The following values are all machine-learning estimates of the named functional's results, rather than calculations or measurements. Some random noise has been added.

Applied to Ga occupying one Ge site at the interface that Ge(110) forms with LaSi (FeB type) (remark: an idealized interface), estimated r2SCAN gives the segregation energy per atom (most stable interface position minus a position inside the semiconductor) as about -0.2 eV.
The association energy (energy released on pairing, with all species neutral) for a pair of adjacent defects in Y2O3 (Ia-3) comprising Pt at an interstitial site and Nb on the Y sublattice, according to estimated HSE06, is about 1.7 eV.
As for S substituting for Si at the junction of V4As3 and Si(111) (remark: an idealized interface), the interfacial segregation energy (energy at the preferred interface site, taking the semiconductor interior as zero) with estimated r2SCAN comes out at -2.47 eV.
With the estimated r2SCAN functional, the separation energy per unit area (after relaxation, impurity kept on the side that minimizes the energy) for TiN(001) on rutile-type OsO2(110) with C at 0.20 monolayer coverage where the two meet (remark: not checked against measurements) works out to about 2.0 J/m2.
For the association energy (energy released on pairing, with all species neutral) of an interstitial Zr atom directly beside substitutional Zr on the Si site in silicon, estimated HSE06 yields about 1.4 eV.
For F at an interstitial site held at a vacancy whose nearest neighbours include four Be in Si, we find the estimated HSE06 attachment energy (one extra neutral interstitial joining a neutral cluster, positive if bound) to be about 3.6 eV.
Within the estimated HSE06 approximation, the binding energy (cost of moving the two defects far apart, all species neutral) for the Se monovacancy directly beside the C-on-Se substitution in monolayer WSe2 takes the value 1.5 eV.
